Predictions of a model fitted to DFT for possibly hypothetical materials (not first-principles results):

Q: What does ML-r2SCAN give for Pt₄UScLi₂Se₄S₆ in P2/m, monoclinic?
A: The predicted band gap Eg is 0.42 eV.

Q: What does ML-r2SCAN+rVV10 give for Al₂RhCo₂ in I4/mmm, tetragonal?
A: The predicted band gap Eg is 0.00 eV.

Q: What does ML-r2SCAN+rVV10 give for La16Ge3Sb8Te6Se3 in I-42m?
A: The predicted band gap Eg is 0.00 eV.

Task: estimate the ML-r2SCAN result for GaMgSrBa in P3, trigonal.
Answer: predicted band gap Eg 0.00 eV